{"formula": "As₀.₄₃Sb₀.₂₉S₀.₂₈ glass", "xc": "ML-HSE06", "remark": "a learned potential made the glass", "predicted electronic gap not counting tail states [eV]": 1.66}
{"formula": "lanthanum yttrium oxynitride glass (Y/(La+Y) = 0.26, N/(N+O) = 0.26)", "xc": "ML-HSE06", "remark": "a learned potential made the glass", "predicted E_g including tail states [eV]": 3.09}
{"formula": "Ta-doped SiO2 glass (10 cation % Ta)", "xc": "ML-HSE06", "remark": "a learned potential made the glass", "predicted E_g including tail states [eV]": 5.88}
{"formula": "amorphous S50Sr37Sc13 oxide", "xc": "ML-r2SCAN", "remark": "a learned potential made the glass", "predicted E_g including tail states [eV]": 4.17}
{"formula": "aluminum germanium tantalum oxynitride glass (Ge/(Al+Ge+Ta) = 0.39, Ta/(Al+Ge+Ta) = 0.12, N/(N+O) = 0.3)", "xc": "ML-HSE06", "remark": "a learned potential made the glass", "predicted E_g including tail states [eV]": 3.80}
{"formula": "As₀.₂₄Sb₀.₆₁Te₀.₁₅ glass", "xc": "ML-HSE06", "remark": "a learned potential made the glass", "predicted electronic gap not counting tail states [eV]": 1.19}
{"formula": "Y₀.₄₂La₀.₃₅Al₀.₂₃O₁.₅ glass", "xc": "ML-r2SCAN", "remark": "a learned potential made the glass", "predicted E_g including tail states [eV]": 4.02}
{"formula": "La₀.₄₇Si₀.₄₁Al₀.₁₂O₁.₇₀₅ glass", "xc": "ML-HSE06", "remark": "a learned potential made the glass", "predicted E_g including tail states [eV]": 5.65}
{"formula": "Ti₀.₅₁Si₀.₄₉O₂ glass", "xc": "ML-r2SCAN", "remark": "a learned potential made the glass", "predicted E_g including tail states [eV]": 3.14}
{"formula": "magnesium silicon lanthanum oxynitride glass (Si/(Mg+Si+La) = 0.43, La/(Mg+Si+La) = 0.08, N/(N+O) = 0.21)", "xc": "ML-HSE06", "remark": "a learned potential made the glass", "predicted E_g including tail states [eV]": 4.30}
{"formula": "Sc/Ti-doped SiO2 glass (10 cation % Sc and 8 cation % Ti)", "xc": "ML-HSE06", "remark": "a learned potential made the glass", "predicted E_g including tail states [eV]": 5.07}
{"formula": "silicon tantalum aluminum oxynitride glass (Ta/(Si+Ta+Al) = 0.11, Al/(Si+Ta+Al) = 0.1, N/(N+O) = 0.15)", "xc": "ML-r2SCAN", "remark": "a learned potential made the glass", "predicted E_g including tail states [eV]": 2.97}